Predictions of a model fitted to DFT for possibly hypothetical materials:

ML-r2SCAN run on SrCu₂Al₅ (Immm), neutral aluminum-site vacancy, Al-rich finished: formation enthalpy = 1.42 eV
ML-r2SCAN+rVV10 with HSE06 band edges run on trigonal HfTe₂(0001)/rhombohedral RbHoS₂(101̄4) stack (remark: this method failed a lab check; 4f levels left out) finished: n-type SBH = 2.50 eV
ML-r2SCAN with HSE06's shift run on amorphous Ta51Nb30Y19 oxide (remark: a learned potential made the glass; this method failed a lab check) finished: estimated optical gap E_opt from Tauc extrapolation = 4.46 eV
ML-r2SCAN run on ScZrCuZn (I41/acd) finished: estimated energy band gap = 0.00 eV
ML-r2SCAN+rVV10 run on Pd(001)/NbC(001) stack (remark: this method failed a lab check) finished: work of interfacial separation per unit area = 3.24 J/m^2
ML-r2SCAN+rVV10 run on amorphous indium silicon zirconium oxynitride (In₀.₈₇Si₀.₀₈Zr₀.₀₅O₀.₆₂₆N₀.₆₂₆) (remark: a learned potential made the glass) finished: E = 110 GPa
ML-r2SCAN with HSE06 band edges run on orthorhombic zinc monoarsenide, germanium-on-arsenic substitution, Δμ at the growth limit of lowest defect ΔHf (remark: further charges may be stable) finished: defect formation energy at mid-gap = 0.53 eV
ML-HSE06 run on CaPb2S3 (C2/m), S vacancy (remark: further charges may be stable) finished: (0/+) defect level above the top of the valence band = 1.28 eV
ML-r2SCAN run on SrPdSi (Pnma) finished: estimated energy band gap = 0.00 eV
ML-r2SCAN+rVV10 with HSE06 band edges run on R-3m Bi(01-12) on C2/m CuNbO3(021) (remark: this method failed a lab check) finished: n-type SBH = 0.34 eV
ML-r2SCAN run on Nd₄InO₃ (101̄2) surface (P6₃/mmc) finished: E_surf = 1.00 J/m^2
ML-HSE06 run on Ca₂PtAuC (P4/mmm) finished: estimated energy band gap = 0.00 eV
ML-r2SCAN+rVV10 run on Zn₄MnTe₅ (P3m1) (remark: without LO-TO splitting) finished: highest phonon wavenumber at q = 0 (without LO–TO splitting) = 217 1/cm
ML-r2SCAN run on amorphous Fe₀.₈₂K₀.₀₉Ni₀.₀₉ (remark: a learned potential made the glass; the modulus is about 15% above a fully relaxed glass's) finished: E = 88 GPa
ML-r2SCAN+rVV10 with HSE06 band edges run on tetragonal CoPt(100)/tetragonal ZnF₂(100) stack (remark: this method failed a lab check) finished: n-type SBH = 1.69 eV
ML-HSE06+SOC run on InGaAs (12.5% In)/Cd₀.₈₁₂₅Mg₀.₁₈₇₅S₀.₉₃₇₅Se₀.₀₆₂₅ heterojunction, (001) orientation, at the in-plane lattice constant of Zn₀.₁₂₅Cd₀.₈₇₅Se (remark: this method failed a lab check) finished: VBO (In₀.₁₂₅Ga₀.₈₇₅As relative to Cd₀.₈₁₂₅Mg₀.₁₈₇₅S₀.₉₃₇₅Se₀.₀₆₂₅) = 1.48 eV